A neutral Se vacancy in VAsSe [P213, no. 198] (Se-rich conditions) was studied in ML-r2SCANh, where its E_form equals 2.7 eV.